Estimated by a model fitted to DFT

{"formula": "YH₂(111) [Fm-3m] on an YCu₅(0001) [P6/mmm] substrate", "xc": "ML-predicted r2SCAN+rVV10", "work of separation W_sep [J m-2]": 1.95}
{"formula": "Bi(0001)/Ca-terminated CaSnO₃(010) (orthorhombic perovskite type) stack", "xc": "ML-predicted r2SCAN+rVV10", "remark": "this method failed a lab check: a work of adhesion's change between two substrates", "work of separation W_sep [J m-2]": 0.36}